Learned estimates of DFT results for known or invented materials.

an ML model of the study of adsorption in HSE06+D4 (starting from r2SCAN's structures) predicts that the (210) surface of ZnAl2SiAs4 [P2221] has a F adsorption energy (HSE06+D4) of -1.07 eV.
ML-r2SCAN+rVV10 with HSE06 band edges gives a gold substitutional on potassium in potassium indium aluminum telluride KInAl2Te4 [I422] (in the growth regime where the defect forms most readily) (remark: further charges may be stable) a defect formation energy E^f for a mid-gap Fermi level of 0.89 eV.
ML-r2SCAN+rVV10 predicts that amorphous Si0.55Al0.4P0.05Ox (remark: a learned potential made the glass) has an energy of formation of -2.99 eV per atom.
ML-DFT (r2SCAN) predicts that amorphous silicon calcium boron oxynitride (Si0.69Ca0.2B0.11O0.854N0.594) (remark: a learned potential made the glass) has a static dielectric constant of 7.6.